Estimated by a model fitted to DFT

B6P(10-11) with a Hf(10-10) overlayer was studied in estimated r2SCAN+rVV10 (remark: this method failed a lab check: work of separation), where its work of separation per unit area equals 4.77 J/m².

Im-3m Fe(110) on P4/nmm LaCuOS(001) was studied in estimated r2SCAN+rVV10 (remark: this method failed a lab check: work of separation), where its work of separation per unit area equals 1.87 J/m².

Within estimated r2SCAN+rVV10, P63/mmc Ti2InN(0001) on Fd-3m YRh2(100) is found to have a work of separation per unit area of 4.2 J/m².

Within estimated r2SCAN+rVV10, PdAs2(111) with a Ti2O3(0001) overlayer is found to have a work of separation per unit area of 2.24 J/m².

Within estimated r2SCAN+rVV10, CaAgAs(10-10) with a BaCu2Se2(101) overlayer is found to have a work of separation per unit area of 1.54 J/m².

NbB(010) with a SmRh(110) overlayer was studied in estimated r2SCAN+rVV10, where its work of separation per unit area equals 3.57 J/m².

Ir(111) with a Pd3Sn(100) overlayer was studied in estimated r2SCAN+rVV10, where its work of separation per unit area equals 4.14 J/m².

Within estimated r2SCAN+rVV10, Ta2AlC(0001) with an Ir3Si(001) overlayer is found to have a work of separation per unit area of 7.01 J/m².

P6/mmm MgB2(10-11) on Pmn21 Te2SO7(010) was studied in estimated r2SCAN+rVV10 (remark: this method failed a lab check: work of separation), where its work of separation per unit area equals 0.69 J/m².

Within estimated r2SCAN+rVV10, Cd(0001) with a Pd3S(001) overlayer is found to have a work of separation per unit area of 2.38 J/m².

MgRh2O4(110) with a Zn2SnO4(100) [spinel (110)] overlayer was studied in estimated r2SCAN+rVV10, where its work of separation per unit area equals 3.79 J/m².

Within estimated r2SCAN+rVV10, PtIn2(111) with a ZrW2(111) overlayer is found to have a work of separation per unit area of 3.32 J/m².

AlTi4N3(0001) with a HoHg(111) overlayer was studied in estimated r2SCAN+rVV10, where its work of separation per unit area equals 3.14 J/m².

Within estimated r2SCAN+rVV10, I4/mmm Sm2O2Te(101) on I41/amd HfSiO4(100) is found to have a work of separation per unit area of 1.11 J/m².

Within estimated r2SCAN+rVV10, the Ir(111)/ScN(001) (rock salt structure) interface (remark: this method failed its lab check) is found to have an interface separation energy of 2.17 J/m².

Within estimated r2SCAN+rVV10, Ta(100) with a Sr2Ru3O10(100) overlayer is found to have a work of separation per unit area of 4.01 J/m².

the Ir(111)/Si-terminated Mo5Si3(110) (W5Si3 structure) interface was studied in estimated r2SCAN+rVV10 (remark: this method has passed no lab check, and failed one on pairs that react), where its interface separation energy equals 4.28 J/m².

Pm-3n Mo3Si(111) on Pm-3m Ti3AlC(111) was studied in estimated r2SCAN+rVV10, where its work of separation per unit area equals 4.38 J/m².

TiIr3(100) with an Yb(100) overlayer was studied in estimated r2SCAN+rVV10, where its work of separation per unit area equals 3.29 J/m².

Zr3AlN(001) with a CuAl(001) overlayer was studied in estimated r2SCAN+rVV10, where its work of separation per unit area equals 3.23 J/m².

hexagonal MoTe2(0001) with a HoNiSb(110) overlayer was studied in estimated r2SCAN+rVV10, where its work of separation per unit area equals 0.77 J/m².

Within estimated r2SCAN+rVV10, Pm-3m SrHg(110) on Fd-3m C(110) (remark: this method failed a lab check: work of separation) is found to have a work of separation per unit area of 1.94 J/m².

Within estimated r2SCAN+rVV10, hexagonal Si3N4(10-10) with an Y5Si3(10-10) overlayer (remark: this method failed a lab check: work of separation) is found to have a work of separation per unit area of 2.87 J/m².

Sr3Ti2O7(001) with a Zr3Ge(100) overlayer was studied in estimated r2SCAN+rVV10 (remark: this method failed a lab check: work of separation), where its work of separation per unit area equals 2.1 J/m².

the Pb(111)/CoSi(001) (FeSi structure) interface was studied in estimated r2SCAN+rVV10 (remark: this method has passed no lab check, and failed one on pairs that react), where its interface separation energy equals 1.62 J/m².

Within estimated r2SCAN+rVV10, MoSi2(110) with a Mo3Ga(111) overlayer is found to have a work of separation per unit area of 4.16 J/m².

Within estimated r2SCAN+rVV10, SrMg2N2(0001) with an YPt2(111) overlayer (remark: this method failed a lab check: work of separation) is found to have a work of separation per unit area of 1.7 J/m².

t-ZrO2(101) with a hexagonal GaN(0001)A overlayer was studied in estimated r2SCAN+rVV10, where its work of separation per unit area equals 1.83 J/m².

Immm Li2PdO2(011) on C2/m NiPS3(001) was studied in estimated r2SCAN+rVV10, where its work of separation per unit area equals 0.45 J/m².

Cu2ZnSnSe4(100) with a cubic SrZrO3(100) overlayer was studied in estimated r2SCAN+rVV10, where its work of separation per unit area equals 0.46 J/m².

the Pt(111)/C-terminated WC(0001) (tungsten carbide structure) interface was studied in estimated r2SCAN+rVV10 (remark: this method has passed no lab check, and failed one on pairs that react), where its interface separation energy equals 4.65 J/m².

Pm-3m SrHg(110) on P63/mmc Ti2GaC(0001) was studied in estimated r2SCAN+rVV10, where its work of separation per unit area equals 2.3 J/m².